ML-r²SCAN+rVV10 predicts that RbNaAgAsCl6 in P-1, no. 2 has an electron effective mass of 1.01 m_0.

ML-r²SCAN+rVV10 with HSE06 band edges predicts that P-6m2 NbN(10-11) on P21 HfZrO4(001) [ferroelectric hafnia (100)] (remark: this method failed a lab check) has an n-type barrier height of 1.35 eV.

ML-HSE06 predicts that magnesium germanium nitride (MgGeN2) in P-6, no. 174 has an estimated band gap Eg of 3.30 eV.

ML-r²SCAN+rVV10 predicts that K3HfGa3Br12Cl2 in P-1, no. 2 has an estimated band gap Eg of 2.12 eV.

an ML model of a dielectric-dependent hybrid + spin-orbit coupling predicts that β-Al0.25In0.25Ga1.5O3/β-AlGaO3, (010) orientation, at the in-plane lattice constant of β-Al1.5Ga0.5O3 (remark: this method failed a lab check) has a conduction band offset (β-AlGaO3 relative to β-Al0.25In0.25Ga1.5O3) of 1.26 eV.

ML-r²SCAN+U predicts that a neutral O vacancy in NbO2 in P4/ncc (O-rich) has a defect formation energy of 5.82 eV.

ML-r²SCAN+rVV10 with HSE06 band edges gives CoAl (110) on top of Pb-terminated PbTiO3 (100) an n-type barrier height of 1.13 eV.

ML-r²SCAN predicts that a (01-14)-oriented surface of Sm3Er9SiS20 in P3m1, no. 156 (remark: 4f levels left out) has an ionization potential (IP) of 5.55 eV.

ML-r²SCAN predicts that In3MgZn in Cmcm, no. 63 has a bulk elastic modulus of 48.0 GPa.

ML-r²SCAN predicts that SrCa3Be8W4N16 in P-1 (at 300 K) has a lattice thermal conductivity without isotope scattering of 4.3 W m-1 K-1.

ML-HSE06 + spin-orbit coupling predicts that InAlN (25% In)/AlGaN (62.5% Al), (0001) orientation, at the in-plane lattice constant of GaN (remark: this method failed a lab check) has a valence band offset (In0.25Al0.75N relative to Al0.625Ga0.375N) of 0.19 eV.

ML-r²SCAN+rVV10 predicts that amorphous Si0.63Ca0.22Y0.15O1.705 (remark: a learned potential made the glass) has a ΔE_form of -3.21 eV/atom.

ML-r²SCAN+U, with HSE06's ε∞ gives Pr8GdGa4Fe3O24 in P4/mmm a static relative permittivity of 31.0.

ML-r²SCAN+rVV10 gives Cs3ScP2 in Ibam, no. 72 an electron effective mass of 0.51 m_0.

ML-r²SCAN+rVV10 gives amorphous SiBMgOxNy (Si:B:Mg = 72:22:6, O:N = 54:46) (remark: a learned potential made the glass) a modulus of elasticity in tension of 129 GPa.

ML-r²SCAN+rVV10 with HSE06 band edges gives ZrO2 (100) [Pca21] on a KDyS2 (10-14) [R-3m] substrate (remark: 4f levels left out) a valence band offset (ZrO2 relative to KDyS2) of -2.34 eV.

ML-r²SCAN gives Pt2TiCrO8 in Immm, no. 71 a shear modulus G of 97 GPa.

ML-r²SCAN with HSE06 band edges gives a vacant barium site in Ba2Sn in Pnma, no. 62 (at the allowed chemical potentials that minimize its formation energy) (remark: further charges may be stable) a formation energy with the Fermi level at midgap of 1.32 eV.

an ML model of the study of a defect (r²SCAN, against HSE06's band edges, with one trapped carrier's self-interaction removed) gives interstitial H in Mg2GeSiN4 in Pmn21 (remark: further charges may be stable) an E_f(defect) at EF = (EV + EC)/2 for the most favorable chemical potentials of 1.32 eV.

ML-r²SCAN+rVV10 with HSE06 band edges gives I-42m Cu2ZnGeSe4(001) on Immm K2PtS2(011) a valence band offset (Cu2ZnGeSe4 relative to K2PtS2) of 0.24 eV.

ML-r²SCAN+rVV10 gives WP2 (010) [Cmc21]/Au (111) [Fm-3m] (remark: this method failed a lab check) a work of separation of 1.57 J/m².

ML-r²SCAN with HSE06's shift gives amorphous Si0.79Ca0.12P0.09O1.925 (remark: a learned potential made the glass; this method failed a lab check) an estimated Tauc bandgap Eg of 7.20 eV.

ML-r²SCAN gives LuTl3N4 in Cmmm a shear modulus G of 58 GPa.

ML-r²SCAN predicts that Ra2PdV2O8 in C2/m, no. 12 has an electron effective mass of 4.2 m_0.

ML-r²SCAN+U+rVV10 gives Mn4TlV2I8Br6 in C2/c, no. 15 a hole mass of 5.9 m_0.

ML-r²SCAN+rVV10 gives amorphous Zn21As14Se65 (at.%) (remark: a learned potential made the glass) a density (d) of 4.54 g/cc.

ML-r²SCAN gives Zr9CrSi9Ge in Pbam, no. 55 a shear modulus G of 95 GPa.

ML-r²SCAN+U gives Zr2MnW7Se14O48 in P21/c, no. 14 a hole mass of 23.4 m_0.

ML-r²SCAN predicts that ZrSi on AlN(000-1) has an interface energy per unit area of 2.29 J/m².

ML-r²SCAN+rVV10 with HSE06 band edges gives a TaO2 (100) [P42/mnm] contact to TiO2 (100) [P42/mnm] (remark: this method failed a lab check) an n-type barrier height of 0.46 eV.

ML-r²SCAN with HSE06 band edges gives a vacant bismuth site in K4Bi3SbO12 in P-1, no. 2 (at the allowed chemical potentials that minimize its formation energy) (remark: further charges may be stable) a formation energy with the Fermi level at midgap of 4.55 eV.

ML-r²SCAN predicts that the (10-11) surface of La3Th2Ga3 in P63/mcm has a surface energy per unit area of 1.00 J/m².